Rough figures, taken from calculations and perturbed at random

Formula & Space group & Case & Theory & Remark & Result \\
\hline
alpha-Al2O3 & R-3c & Ga on Al's site next to Zn on Al's site & approximate HSE06 & some electrons of Ga_Al–Zn_Al(-3) may be the host's own; some electrons of Ga_Al(-2) may be the host's own & pair binding energy for a Fermi level at the conduction band's bottom -0.8 eV \\
α-quartz SiO2 & - & substitutional As on the Si site as a nearest neighbour of B on the Si sublattice & approximate HSE06 & - & binding energy (positive if they attract) (As_Si(+1) + B_Si(0) → As_Si–B_Si(+1)) 0.2 eV \\
monoclinic HfO2 & - & complex of a La atom occupying a Hf site and a vacancy on the O site & approximate HSE06 & at or just beyond a band edge in HSE06 & thermodynamic charge transition level (-2/-3) from the valence band 6.01 eV \\
monoclinic ZrO2 & - & Ti_Zr-F_i complex & approximate HSE06 & Ti_Zr–F_i can rearrange into a lower defect & -1/-2 level, VBM-referenced 3.77 eV \\
4H-SiC & - & O_C-S_C pair & approximate HSE06 & - & binding energy for E_F pinned at the conduction band's bottom 1.22 eV \\
HfSiO4 & I41/amd & Na migration by the interstitial mechanism, zircon-type, charge +1 & approximate r2SCAN & - & long-range migration barrier (along [0 0 1]) 0.18 eV \\
Hf0.5Zr0.5O2 in hafnia's polar orthorhombic form, with Hf and Zr in alternate (001) planes & - & Si_Hf-H_i complex & approximate HSE06 & - & energy of the +1/-1 transition above the valence band top 3.86 eV \\
MgO & Fm-3m & nearest-neighbor pair of Li in place of one Mg atom and Ga in place of one Mg atom & approximate HSE06 & - & location of ε(+1/0) above the valence band edge 0.2 eV \\
hexagonal La2O3 & - & silicon atom occupying a lanthanum site next to an oxygen atom at an interstitial site & approximate HSE06 & - & +3/+2 thermodynamic level (from VBM) 0.43 eV \\
molybdenite (MoS2) & P63/mmc & Re on Mo's site next to interstitial H & approximate HSE06 & the donor level of Re_Mo is probably too deep & pair binding energy for a Fermi level at the valence band's top -0.44 eV \\
fluorite CaF2 & - & K interstitial [+1] & approximate r2SCAN & - & energy barrier for diffusion (excluding formation) (in all three dimensions) 2.04 eV \\
wurtzite AlN & - & nearest-neighbour pair of Hf occupying one Al site and Ga on the Al sublattice & approximate HSE06 & - & (+1/0) level measured from the valence band maximum 5.24 eV \\